Estimates, from a fitted model

# ML-estimated band gap [electron-volts]; ML-estimated bulk modulus B [GPa]; ML-estimated mean atomic volume [Å³]; ML-estimated modulus of rigidity [GPa]
CdGa4S7 | 3.4 45.7 22.0 23.2
K2SnI0.7Br5.3 | 2.2 12.9 34.8 6.1
As0.2P0.8 | 0.28 29.9 20.0 23.4
CsTaSb4TeS12 | 1.6 22.5 26.8 13.2
LuP2.5V2.5O14 | 2.7 72 12.70 41.4
Ca0.84Fe0.16O | 3.0 122 13.47 68
Nb2Tl4Te11 | 0.57 22.4 32.7 10.2
KV2Br3O13 | 2.4 24.2 15.29 15.7